Crystal	Functional	Remark	Work of separation [J/m²]
ZrNI homobilayer	ML-r²SCAN+rVV10	this method failed a lab check	0.261
MgTe$_2$Se homobilayer	ML-r²SCAN+rVV10	this method failed a lab check	0.349
TiVS$_4$ homobilayer	ML-r²SCAN+rVV10	this method failed a lab check	0.344
HgZnAsBr homobilayer	ML-r²SCAN+rVV10	this method failed a lab check	0.343
ZrTiS$_4$ homobilayer	ML-r²SCAN+rVV10	this method failed a lab check	0.296
VPt$_2$Te$_3$ homobilayer	ML-r²SCAN+rVV10	this method failed a lab check	0.441
As$_4$Te$_3$Ge$_3$ homobilayer	ML-r²SCAN+rVV10	this method failed a lab check	0.339
CrO$_2$Br$_2$ homobilayer	ML-r²SCAN+rVV10	this method failed a lab check	0.210